ML-r²SCAN predicts that a neutral carbon vacancy defect in ErNbC$_{2}$ (erbium niobium carbide) [R-3m] (C-rich growth conditions) has a ΔE$_{f}$ of 0.20 eV.
ML-r²SCAN gives SmNbN2 [Pnma] an electrical resistivity at 300 K of 70 uOhm cm.
ML-r²SCAN+rVV10 gives KHgTeS$_{3}$ [C2/c] a K$_{0}$ of 21.1 GPa.
ML-r²SCAN+rVV10 with HSE06 band edges gives Fm-3m CoSi$_{2}$(110) deposited on Fm-3m BaF$_{2}$(111), fit 2 (remark: this method failed a lab check) an n-SBH of 3.08 eV.
ML-r²SCAN with HSE06's shift gives glassy Fe$_{50}$S$_{15}$Te$_{35}$ (remark: a learned potential made the glass; this method failed a lab check) a predicted Tauc gap of 1.56 eV.
ML-r²SCAN+rVV10 gives glassy La$_{0.84}$Si$_{0.1}$Nb$_{0.06}$O$_{1.61}$ (remark: a learned potential made the glass) a Young modulus of 79 GPa.
ML-r²SCAN+rVV10 gives CuGa2AsTe2 [I-4m2] a K$_{0}$ of 62 GPa.
ML-r²SCAN gives LaNAl$_{4}$ [Cmcm] an electrical resistivity at 300 K of 34.1 uOhm cm.